Task: estimate the ML-r²SCAN+U and HSE06 result for Bi2VScO6 [P1].
Answer: static relative permittivity 39.5

Q: What does ML-r2SCAN give for N1 P4 Si2 Tb2 [C2/m]?
A: The unscreened plasma frequency ω<sub>p</sub> from the r²SCAN functional is 2.78 eV.

Q: What does ML-r2SCAN give for the Na-Pt-Cu-Al compound NaPtCu<sub>2</sub>Al<sub>4</sub> [P4/mmm]?
A: The electrical resistivity at 300 K is 8.5 uOhm cm.

Task: estimate the ML-r2SCAN result for the Zn–Cu exchange defect in Cu-Zn compound Cu<sub>7</sub>Zn [Fm-3m] (charge: 0).
Answer: formation energy of a pair of neighbouring anti-site defects -0.04 eV

Task: estimate the ML-HSE06 result for a (11-3) slab of calcium tin sulfide (CaSnS<sub>2</sub>) [P2<sub>1</sub>/c] (from the bulk band edges).
Answer: ionization potential 4.37 eV

Q: What does ML-r²SCAN+rVV10 give for a film of Al(100) on Ag<sub>3</sub>PS<sub>4</sub>(100) (remark: this method failed a lab check)?
A: The work of separation is 1.03 J m-2.

Task: estimate the ML-r2SCAN result for ZnO(10-10) covered by Nb<sub>4</sub>N<sub>5</sub>.
Answer: energy per unit interface area 0.38 J m-2

Task: estimate the ML-r2SCAN result for Ag2 B1 Hf16 Pt4 Zn6 [P222].
Answer: electrical resistivity at 300 K 136 uOhm cm

Task: estimate the ML-r²SCAN+U result for manganese indium chromium oxide (MnInCrO<sub>4</sub>) [Imma].
Answer: formation energy -2.14 eV/atom

Q: What does ML-r²SCAN+rVV10 give for a (01-14) slab of scandium indium selenide (ScIn<sub>3</sub>Se<sub>6</sub>) [P3m1]?
A: The surface energy σ is 0.50 J m-2.

Task: estimate the ML-r²SCAN with hybrid band edges result for the Zn<sub>0.6</sub>Hf<sub>0.4</sub>O<sub>1.4</sub>/single-layer MoS<sub>2</sub> heterojunction (remark: a learned potential made the glass; this method failed a lab check).
Answer: conduction-band offset ΔE<sub>c</sub> (barrier for electrons) 1.62 eV

Q: What does ML-r²SCAN with HSE06 band edges give for YZn on 3C-SiC(001) (remark: this method failed a lab check)?
A: The φ<sub>Bn</sub> is 0.40 eV.

Q: What does ML-r2SCAN give for VRh2Ir [P1]?
A: The plasma energy ħω_p is 4.23 eV.

Q: What does ML-r²SCAN+rVV10 give for vanadium molybdenum oxide (V<sub>2</sub>Mo<sub>2</sub>O<sub>11</sub>) [Imm2]?
A: The shear modulus G is 44.4 GPa.

Q: What does ML-r²SCAN+rVV10 give for Cs6InSe4 [P63mc]?
A: The predicted bandgap energy is 0.00 eV.

Task: estimate the ML-HSE06 result for Co1 La3 S7 Si1 [P4/m].
Answer: predicted bandgap energy 2.03 eV

Task: estimate the ML-r²SCAN+rVV10 with HSE06 band edges result for monolayer SnS2 on Os(0001) (remark: this method failed a lab check).
Answer: φ<sub>Bn</sub> 0.76 eV

Q: What does ML-r2SCAN give for an amorphous SiO<sub>2</sub>–HfO<sub>2</sub> dielectric stack incorporating a layer of Dy–Eu–O with cation fractions of 75% Dy and 25% Eu (remark: a learned potential made the glass; this method failed a lab check; the HfO2 is largely crystalline)?
A: The change in threshold voltage is -0.406 V.

Q: What does ML-r2SCAN give for the (11-20) surface of TaW3N4 [P-6m2]?
A: The surface energy σ is 2.77 J m-2.

Task: estimate the ML-r2SCAN result for a-TiO<sub>2</sub>-ZrO<sub>2</sub>-Nb<sub>2</sub>O<sub>5</sub>-SiO<sub>2</sub> (27.1 mol% ZrO<sub>2</sub>, 13 mol% Nb<sub>2</sub>O<sub>5</sub> and 11.3 mol% SiO<sub>2</sub>, balance TiO<sub>2</sub>) (remark: a learned potential made the glass).
Answer: static dielectric constant 22.5

Q: What does ML-r²SCAN+rVV10 give for amorphous Ge37Ga29Sb34 (remark: a learned potential made the glass)?
A: The modulus of elasticity is 61 GPa.

Q: What does ML-r2SCAN give for the (001) surface of PtPd [Pmma]?
A: The E<sub>ads</sub>(S) from r2SCAN is -1.79 eV.

Task: estimate the ML-r²SCAN+rVV10 result for a-HfO<sub>2</sub>-ZrO<sub>2</sub>-Sc<sub>2</sub>O<sub>3</sub>-Al<sub>2</sub>O<sub>3</sub> (27.5 mol% ZrO<sub>2</sub>, 6.6 mol% Sc<sub>2</sub>O<sub>3</sub> and 3.3 mol% Al<sub>2</sub>O<sub>3</sub>, balance HfO<sub>2</sub>) (remark: a learned potential made the glass).
Answer: dens. 7.61 g/cm^3

Task: estimate the ML-HSE06 + spin-orbit coupling result for the Cd<sub>0.5</sub>Zn<sub>0.5</sub>S/Zn<sub>0.5625</sub>Hg<sub>0.4375</sub>S interface, (001) orientation, at the in-plane lattice constant of GaAs (remark: this method failed a lab check).
Answer: valence band step from Hg<sub>0.4375</sub>Zn<sub>0.5625</sub>S to Zn<sub>0.5</sub>Cd<sub>0.5</sub>S -0.30 eV

Task: estimate the ML-r²SCAN with hybrid band edges result for amorphous Al0.8Zn0.2O1.4 on Si (remark: a learned potential made the glass; this method failed a lab check).
Answer: conduction-band offset ΔE<sub>c</sub> (barrier for electrons) 1.00 eV

Q: What does ML-HSE06 + spin-orbit coupling give for the In<sub>0.125</sub>Al<sub>0.0625</sub>Ga<sub>0.8125</sub>As/Ga<sub>0.625</sub>Al<sub>0.375</sub>Sb interface, (110) orientation, at the in-plane lattice constant of In<sub>0.625</sub>Ga<sub>0.375</sub>P (remark: this method failed a lab check)?
A: The conduction band step from In<sub>0.125</sub>Al<sub>0.0625</sub>Ga<sub>0.8125</sub>As to Al<sub>0.375</sub>Ga<sub>0.625</sub>Sb is 0.20 eV.

Task: estimate the ML-r²SCAN+rVV10 result for C<sub>10</sub>H<sub>15</sub>NO<sub>2</sub> [P-1].
Answer: shear modulus G 5.9 GPa

Q: What does ML-r²SCAN+rVV10 give for amorphous Ta64Hf29La7 oxide (remark: a learned potential made the glass)?
A: The formation energy is -3.28 eV/atom.

Q: What does ML-r²SCAN+rVV10 give for Cl2 Cu1 O6 [P2<sub>1</sub>/m]?
A: The effective mass of electrons is 12.6 m_0.

Task: estimate the ML-r²SCAN with HSE06 band edges result for the Dy<sub>Zr</sub> defect in ordered Zr<sub>0.5</sub>Ti<sub>0.5</sub>O<sub>2</sub> [I4<sub>1</sub>/a] (in the growth regime where the defect forms most readily) (remark: further charges may be stable).
Answer: midgap formation energy 0.01 eV

Task: estimate the ML-r²SCAN+rVV10 result for Br1 Ga1 Se1 [Pmn2<sub>1</sub>].
Answer: predicted bandgap energy 2.73 eV

Task: estimate the ML-r²SCAN on a learned potential's paths result for Be<sub>i</sub> migration in strontium beryllium sulfide (Sr<sub>2</sub>BeS<sub>3</sub>) [Pnma] (ion charge: 2, path: the easiest).
Answer: migration energy barrier 0.72 eV